Surrogate-model predictions

zinc-blende GaAs in F-43m, Fe on Ga's site next to Se on As's site by ML-HSE06 hybrid DFT => E_bind (Fe(Ga)^× + Se(As)^• ⇌ (Fe(Ga)-Se(As))^•, > 0 is attractive) 0.19 eV
α-quartz O2Si in P3221, no. 154, (Be(Si) + Y(Si)) complex by ML-predicted HSE06 hybrid DFT => E_bind (Fermi energy at the conduction band edge, > 0 is attractive) -1.65 eV